Neural-network predictions for materials that may not exist (not first-principles results).

Calculations on CaY2Te4 (space group P2/m) with ML-r2SCAN+rVV10 shifted to the HSE06 gap yield a birefringence at 589 nm of 0.33.

With ML-r2SCAN+U+rVV10 shifted to the HSE06 gap, we obtain for V3ZrBr7 (space group P3m1) a birefringence at 589 nm of 0.214.

With ML-r2SCAN shifted to the HSE06 gap, we obtain for Ba1 Ge1 Li1 Rb1 S4 (space group I-4, no. 82) a birefringence at 589 nm of 0.035.

With ML-r2SCAN shifted to the HSE06 gap, we obtain for Ag4 Al1 Ga3 S8 (space group P-1, no. 2) a birefringence at 589 nm of 0.071.

Calculations on Cu2 F24 Na18 Ni1 (space group P3m1, no. 156) with ML-r2SCAN+U shifted to the HSE06 gap yield a birefringence at 589 nm of 0.0078.

With ML-r2SCAN shifted to the HSE06 gap, we obtain for F8 In2 Mg1 (space group I422, no. 97) a birefringence at 589 nm of 0.0104.

With ML-r2SCAN+U shifted to the HSE06 gap, we obtain for Cr8 La16 O40 Ru7 Sn1 (space group I-4m2, no. 119) a birefringence at 589 nm of 0.42.

Calculations on RbAsSeS2 (space group P4/mmm) with ML-r2SCAN+rVV10 shifted to the HSE06 gap yield a birefringence at 589 nm of 0.83.

Calculations on Al1 As1 In2 P2 (space group P63mc, no. 186) with ML-r2SCAN+rVV10 shifted to the HSE06 gap yield a birefringence at 589 nm of 0.046.

Calculations on B19 H13 N3 (space group P-1, no. 2) with ML-r2SCAN+rVV10 shifted to the HSE06 gap yield a birefringence at 589 nm of 0.133.

With ML-r2SCAN+rVV10 shifted to the HSE06 gap, we obtain for La1 Pb2 S6 Y1 (space group R3, no. 146) a birefringence at 589 nm of 0.169.

Calculations on CsHfPS5 (space group P-1) with ML-r2SCAN+rVV10 shifted to the HSE06 gap yield a birefringence at 589 nm of 0.216.